However they are worded, all statements below give machine-learned estimates of the named method's results, not calculations or measurements. Some random noise has been added.

For a system consisting of F at an interstitial site at the buried interface of PdSi (MnP type)-covered Si (110) (remark: an idealized interface), the estimated r²SCAN bulk-to-interface transfer energy (dopant energy at the best interface site minus that in the semiconductor) is about -0.9 eV.
Note on the Cu (111)/HfSiO4 (100) stack with N at 1/3 monolayer coverage between the layers (remark: this method failed a lab check: a work of adhesion's change between two substrates): relaxed work of separation (cost per unit area of detaching the film, with the impurity on the more favourable face) with estimated r2SCAN+rVV10 is about 0.32 J/m².
Question: For a Fe–Al defect pair (Fe<sub>Si</sub>–Al<sub>Ge</sub>) in zinc-blende SiGe (ordered alloy phase), what is the binding energy E<sub>b</sub> for neutral pair from neutral constituents (isolated defects minus complex) in estimated HSE06? Answer: about 0.3 eV.
If estimated r²SCAN is used for the WSi2/SiGe (110) heterointerface hosting S on a host lattice site (remark: an idealized interface), the resulting interfacial segregation energy is about -2.51 eV.
We consider the C-on-Si substitution placed at the IrGa-on-Si (110) interface (remark: an idealized interface), for which the estimated r²SCAN segregation energy (final minus initial energy as the dopant leaves the semiconductor interior for the best interface site) is -0.6 eV.
Within the estimated r²SCAN approximation, the interfacial dopant segregation energy for the Pt2Ge (Fe2P type)/Si (111) heterointerface hosting the In_Si substitutional defect (remark: an idealized interface) takes the value -1.4 eV.
